Machine-learning estimates, not calculations

ML-predicted HSE06 run on zinc-blende cadmium telluride, vacancy–Ti defect pair (V(Te)–Ti(Cd)) finished: association energy for EF at the VBM (positive means attraction) = -1.24 eV
surrogate HSE06 run on α-quartz silicon dioxide (space group P3221), Li–Ca defect pair (Li(Si)–Ca(Si)) finished: association energy for (Ca(Si)-Li(Si))[4−] formed from Ca(Si)[2−] + Li(Si)[2−] (positive means attraction) = -1.33 eV
surrogate HSE06 run on wurtzite gallium(III) nitride, Fe–Ba defect pair (Fe(Ga)–Ba(Ga)) finished: association energy for neutral defects (positive means attraction) = 0.44 eV
ML-predicted HSE06 run on anatase titania (space group I41/amd), Co–Mn defect pair (Co(i)–Mn(Ti)) finished: association energy for (Mn(Ti)-Co(i))[5+] formed from Mn(Ti)[2+] + Co(i)[3+] (positive means attraction) = -0.5 eV
ML-HSE06 run on monoclinic HfO2 (space group P21/c), Ti on Hf's site next to interstitial H finished: association energy for (Ti(Hf)-H(i))[+] formed from Ti(Hf)[0] + H(i)[+] (positive means attraction) = 0.2 eV
ML-predicted HSE06 run on periclase (magnesia), Nb–Al defect pair (Nb(Mg)–Al(Mg)) finished: association energy for (Al(Mg)-Nb(Mg))[−] formed from Al(Mg)[+] + Nb(Mg)[0] + 2 e⁻ (positive means attraction) = 0.46 eV
surrogate HSE06 run on alpha-aluminum oxide, Cl–Be defect pair (Cl(O)–Be(Al)) finished: association energy for (Be(Al)-Cl(O))[3+] formed from Be(Al)[2+] + Cl(O)[+] (positive means attraction) = 0.83 eV
surrogate HSE06 run on monoclinic zirconium dioxide (space group P21/c), Zr–Sc defect pair (Zr(i)–Sc(Zr)) finished: association energy for (Sc(Zr)-Zr(i))[2−] formed from Sc(Zr)[−] + Zr(i)[−] (positive means attraction) = 0.17 eV
ML-HSE06 run on 4H-SiC (space group P63mc), Cl on C's site next to Se on Si's site finished: association energy for neutral defects (positive means attraction) = 2.01 eV
estimated HSE06 run on ZB gallium(III) arsenide, Hf–Cl defect pair (Hf(Ga)–Cl(As)) finished: association energy for (Cl(As)-Hf(Ga))[−] formed from Cl(As)[0] + Hf(Ga)[+] + 2 e⁻ (positive means attraction) = 0.7 eV
surrogate HSE06 run on 2H-molybdenum disulphide (space group P63/mmc), Nb–Nb defect pair (Nb(Mo)–Nb(Mo)) finished: association energy for neutral defects (positive means attraction) = -0.53 eV
ML-predicted HSE06 run on monoclinic ordered Hf0.5Zr0.5O2 (space group Pc), Mg–As defect pair (Mg(Hf)–As(Zr)), ordered alloy structure finished: association energy for EF at midgap (positive means attraction) = 0.64 eV
ML-HSE06 run on hexagonal boron nitride, Co–Ti defect pair (Co(i)–Ti(B)) finished: association energy for (Ti(B)-Co(i))[−] formed from Ti(B)[−] + Co(i)[0] (positive means attraction) = 1.7 eV
ML-HSE06 run on cubic calcium fluoride (space group Fm-3m), interstitial vanadium complexed with interstitial Cl finished: association energy for (Cl(i)-vanadium(i))[0] formed from Cl(i)[−] + vanadium(i)[+] (positive means attraction) = 1 eV
ML-estimated HSE06 run on rutile stannic oxide, Sb–P defect pair (Sb(Sn)–P(O)) finished: association energy for (P(O)-Sb(Sn))[0] formed from P(O)[−] + Sb(Sn)[+] (positive means attraction) = 0.86 eV
estimated HSE06 run on 2H-WS2 (space group P63/mmc), Ca on W's site next to interstitial Cr finished: association energy for (Ca(W)-Cr(i))[0] formed from Ca(W)[2−] + Cr(i)[2+] (positive means attraction) = 2.24 eV